Estimated by a model fitted to DFT

Task: estimate the estimated r²SCAN+rVV10 result for Fd-3m LaPt2(111) on Pcca BiGaO3(010) (remark: this method failed a lab check: work of separation).
Answer: ideal work of separation (W$_{sep}$) 3.16 J m-2